Machine-learning estimates, not calculations

With ML-DFT-HSE06, we obtain for the Sb_Ga–I_As pair in zinc-blende GaAs (remark: shallow levels aren't counted) a double donor level (2+/1+) above Ev of 1.15 eV.
With ML-estimated DFT-HSE06, we obtain for the Br_Sb–Al_Ga pair in zinc-blende GaSb in F-43m (remark: shallow levels aren't counted) a donor level (1+/0) above Ev of 0.38 eV.
Calculations on the Ti_Hf–Nb_Hf pair in baddeleyite-type HfO2 with ML-estimated DFT-HSE06 (remark: shallow levels aren't counted) yield an acceptor level (0/1-) above Ev of 4 eV.
Calculations on the H_i–Cu_Si pair in α-quartz SiO2 with surrogate DFT-HSE06 (remark: shallow levels aren't counted) yield a double acceptor level (1-/2-) above Ev of 4.29 eV.
Calculations on the Cl_O–Al_Mg pair in B1 MgO with ML-estimated DFT-HSE06 (remark: shallow levels aren't counted) yield a double donor level (2+/1+) above Ev of 6.15 eV.
Calculations on the Cr_i–Ag_Ga pair in zinc-blende GaP with ML-DFT-HSE06 (remark: shallow levels aren't counted) yield a double acceptor level (1-/2-) above Ev of 2.23 eV.
Calculations on the K_i–Be_Zr pair in zircon (ZrSiO4) with surrogate DFT-HSE06 (remark: shallow levels aren't counted) yield an acceptor level (0/1-) above Ev of 1.07 eV.
Calculations on the Cr_i–V_Si pair in beta-Si3N4 in P63/m with ML-DFT-HSE06 (remark: shallow levels aren't counted) yield a donor level (1+/0) above Ev of 0.88 eV.
With ML-predicted DFT-HSE06, we obtain for the F_i–N_O pair in cubic Y2O3 in Ia-3 (remark: shallow levels aren't counted) a donor level (1+/0) above Ev of 2.25 eV.
With ML-predicted DFT-HSE06, we obtain for the Ta_In–B_In pair in zinc-blende InP in F-43m (remark: shallow levels aren't counted) a donor level (1+/0) above Ev of 1.18 eV.
Calculations on La on Ge's site next to N on O's site in alpha-quartz GeO2 in P3121 with ML-DFT-HSE06 (remark: shallow levels aren't counted) yield an acceptor level (0/1-) above Ev of 3.12 eV.
Calculations on the C_i–I_O pair in wurtzite BeO with ML-estimated DFT-HSE06 (remark: shallow levels aren't counted) yield an acceptor level (0/1-) above Ev of 5.47 eV.
With ML-predicted DFT-HSE06, we obtain for the Ga_Hf–Be_Zr pair in monoclinic HfZrO4 (hafnium zirconium oxide) in Pc (an ordered alloy) (remark: shallow levels aren't counted) a donor level (1+/0) above Ev of 0.93 eV.
With estimated DFT-HSE06, we obtain for the V_In–As_O pair in monoclinic InGaZnO4 (indium gallium zinc oxide) in P2/m (an ordered alloy) (remark: shallow levels aren't counted) a double donor level (2+/1+) above Ev of 1.87 eV.
Calculations on the Mn_i–I_O pair in c-In2O3 with ML-predicted DFT-HSE06 (remark: shallow levels aren't counted) yield a triple donor level (3+/2+) above Ev of 1.47 eV.
With ML-DFT-HSE06, we obtain for the Zn_W–Ta_W pair in 2H-WS2 (remark: shallow levels aren't counted) a double acceptor level (1-/2-) above Ev of 0.85 eV.
Calculations on the Sc_Si–P_Si pair in zircon-type HfSiO4 with surrogate DFT-HSE06 (remark: shallow levels aren't counted) yield a transition level (2-/4-) above Ev of 6.75 eV.
Calculations on the Cl_F–Be_Ca pair in cubic CaF2 with estimated DFT-HSE06 (remark: shallow levels aren't counted) yield a donor level (1+/0) above Ev of 1.99 eV.
Calculations on the Ta_B–Hf_B pair in c-BN with ML-DFT-HSE06 (remark: shallow levels aren't counted) yield a donor level (1+/0) above Ev of 4.22 eV.
With estimated DFT-HSE06, we obtain for the Zr_O–Mg_Zr pair in monoclinic ZrO2 in P21/c (remark: shallow levels aren't counted) a transition level (2+/0) above Ev of 3.62 eV.
Calculations on Ga on Al's site next to interstitial Mn in alpha-Al2O3 in R-3c with ML-DFT-HSE06 (remark: shallow levels aren't counted) yield a transition level (4+/3+) above Ev of 0.64 eV.
Calculations on Be on Si's site next to La on Si's site in 3C-SiC in F-43m with ML-estimated DFT-HSE06 (remark: shallow levels aren't counted) yield a double acceptor level (1-/2-) above Ev of 1.61 eV.
With estimated DFT-HSE06, we obtain for Lu on Al's site next to interstitial Ni in wurtzite AlN in P63mc (remark: shallow levels aren't counted) a double donor level (2+/1+) above Ev of 1.2 eV.
With surrogate DFT-HSE06, we obtain for the Mn_i–Co_i pair in Si-I (remark: shallow levels aren't counted) a double donor level (2+/1+) above Ev of 0.56 eV.